# Neural-network predictions for possibly hypothetical materials (not calculations)

compound  symmetry  theory  unscreened plasma energy of free electrons [eV]
Sr₂AgO₃Sb₄  P4̄m2, No. 115  ML-r2SCAN+rVV10  3.71
LaTi2Ag  R-3m  ML-DFT (r2SCAN)  2.76
Ba₂ZnSnN  P2₁/m, No. 11  ML-r2SCAN+rVV10  2.31
La6Sc6ZnCu6Pd6  Immm  ML-DFT (r2SCAN)  2.65
SrCu₈Ga₄  I4/mmm, No. 139  ML-DFT (r2SCAN)  5.43
Mg₂Zn₃Ag₆Pt₇  P3̄m1, No. 164  ML-DFT (r2SCAN)  5.56
Cu₃Au₃Ga  Cmmm, No. 65  ML-DFT (r2SCAN)  6.67
Zr₂Ti₁₄C₁₃Se₃  P4mm, No. 99  ML-DFT (r2SCAN)  2.96
Zn2VGa  Fm-3m  ML-DFT (r2SCAN)  3.29
Hf₉V₃Zn₂Au₄  P6₃/mmc, No. 194  ML-DFT (r2SCAN)  1.91
PaNi₄Sn₂  P4₂/mnm, No. 136  ML-DFT (r2SCAN)  2.66
GaAg6O8(NO3)  Fmm2  ML-DFT (r2SCAN)  1.79